These calculated values have been blurred a little, so none is exact

| Compound | Case | Functional | Kinetic barrier to long-range diffusion (within the (0 0 1) plane) [eV] |
|---|---|---|---|
| bulk 2H-MoS2 | interstitially diffusing O, q = 0 | approximate r2SCAN | 1.17 |